{"formula": "Mg3FeNb8O24", "sg": "P2", "xc": "ML-DFT-HSE06", "predicted direct gap Eg^dir [eV]": 2.61}
{"formula": "Ag2Te2S5", "sg": "Ima2", "xc": "ML-r2SCAN+rVV10", "elastic stiffness constant C11 [GPa]": 52}
{"formula": "ZrGaFeAsRu", "sg": "P3m1", "xc": "ML-DFT-r2SCAN", "ε2 at 0.5 eV excluding the intraband (Drude) term": 43.0}
{"formula": "La4Au5Zn3", "sg": "Pm", "xc": "ML-DFT-r2SCAN", "N(EF) with SOC [per eV per atom]": 0.642}
{"formula": "K6NaLiTe2Se2O12", "sg": "C2/c", "xc": "ML-r2SCAN shifted to the HSE06 gap+SOC", "static index of refraction (electronic only)": 1.72}
{"formula": "CaZnS2", "sg": "Cm", "case": "at 300 K", "xc": "ML-DFT-r2SCAN", "% of heat-carrying phonon scattering from 4ph processes": 11.4}
{"formula": "YTi2Al4", "sg": "I4/mmm", "xc": "ML-DFT-r2SCAN", "elastic stiffness constant C66 [GPa]": 101.1}
{"formula": "Hf34Co7CuSn7C18", "sg": "P-6m2", "xc": "ML-DFT-r2SCAN", "Im(ε) at 633 nm": 17.9}
{"formula": "K3PuF7", "sg": "Cm", "xc": "ML-r2SCAN shifted to the HSE06 gap", "threshold energy for direct absorption of 1 per micrometer [eV]": 5.79}
{"formula": "Ru(C2O4)(OH)2", "sg": "Cc", "case": "at 300 K", "xc": "ML-DFT-r2SCAN", "lattice component of thermal diffusivity [mm²/s]": 2.13}
{"formula": "BaTiSb2", "sg": "R-3m", "xc": "ML-r2SCAN+rVV10", "Im(ε) at 633 nm": 8.9}
{"formula": "Na4Al2Ga2Ag2GeO11", "sg": "P2/m", "xc": "ML-DFT-r2SCAN", "dE_g/dP [meV/GPa]": 29}
{"formula": "FeCrMoO6", "sg": "P42nm", "xc": "ML-r2SCAN+U", "phonon contribution to the Helmholtz free energy (T = 50 K) [meV per atom]": 72.7}
{"formula": "Ti3AlC", "sg": "R-3c", "xc": "ML-DFT-r2SCAN", "ε2 at 0.5 eV excluding the intraband (Drude) term": 24.5}
{"formula": "Ag2SiTeS2", "sg": "Imm2", "xc": "ML-r2SCAN+rVV10", "predicted ∂Eg/∂(ln V) [eV]": -1.59}
{"formula": "ReSbS", "sg": "P21/c", "case": "(101) face", "xc": "ML-DFT-r2SCAN", "energy of occupied surface states above the valence band maximum [eV]": 0.189}